Throughout this document, values are a machine-learned model's estimates of what the named functional would produce, not calculations or measurements. Some random noise has been added.

For Nb3Ga on Ge(110) with substitutional As at the interface (remark: an idealized interface), the ML-predicted r²SCAN interfacial dopant segregation energy is -1.0 eV.
System: B substituting for Si where Ti3Pt5 meets Si(110) (remark: an idealized interface); functional: ML-predicted r²SCAN; interfacial segregation energy: -0.9 eV.
For an extra S atom between lattice sites located at the Si(110)/Os boundary (remark: an idealized interface), the ML-predicted r²SCAN best-site segregation energy (interface minus semiconductor interior) is -2.25 eV.
For Mg occupying one Ge site located at the Ge(001)/AuZn boundary (remark: an idealized interface), the ML-predicted r²SCAN dopant segregation energy (best interface site relative to the semiconductor interior, negative if the interface is preferred) is -1.7 eV.
With exchange and correlation described by ML-predicted r²SCAN, the segregation energy per atom (most stable interface position minus a position inside the semiconductor) for an interface between Hf5Ga3 (relaxed from COD 1523286) and SiGe(001) containing Ga occupying one Si site (remark: an idealized interface) is -0.7 eV.
The ML-predicted r²SCAN segregation energy for interstitial Al at an interface site in the ScRh3/Si(001) stack (remark: an idealized interface) is -2.79 eV.
Our ML-predicted r²SCAN estimate of the bulk-to-interface transfer energy (dopant energy at the best interface site minus that in the semiconductor) for the Sn_Si substitutional defect at the buried interface of Ca5Ge3 (relaxed from COD 1525750)-covered Si(110) (remark: an idealized interface) is -0.9 eV.
The ML-predicted r²SCAN data give the dopant segregation energy for O at an interstitial site sitting between the ScRh3 film and the Si(110) surface (remark: an idealized interface) as about -0.5 eV.
Note that the ML-predicted r²SCAN bulk-to-interface transfer energy (dopant energy at the best interface site minus that in the semiconductor) for one Li atom in an interstitial position at the SiGe(001) face beneath a layer of a-SrO (remark: an idealized interface; a learned potential made the glass) is about -1.0 eV.
ML-predicted r²SCAN puts the segregation energy (best interface site versus semiconductor bulk, negative values favour pile-up) for Mg at a site normally held by Si at the plane of contact between Nb and Si(001) (remark: an idealized interface) at -2.27 eV.
The ML-predicted r²SCAN result for the interfacial segregation energy of the Sb (arsenic type)/Si(001) interface with substitutional Sn on the Si site (remark: an idealized interface) is -0.5 eV.
The dopant segregation energy (best interface site relative to the semiconductor interior, negative if the interface is preferred) that ML-predicted r²SCAN assigns to an interface between YB2 and Ge(001) containing C at a site normally held by Ge (remark: an idealized interface) is -1.3 eV.
As for interstitial Na at the boundary between Ge(110) and a film of Sr5Ge3 (remark: an idealized interface), the bulk-to-interface segregation energy with ML-predicted r²SCAN comes out at about -0.5 eV.
